Estimated by a model fitted to DFT

Calculations on La on Ga's site next to interstitial Ni in wurtzite GaN (space group P63mc) with ML-HSE (remark: shallow levels aren't counted) yield a trap level Et − Ev (+2/+1) of 0.88 eV.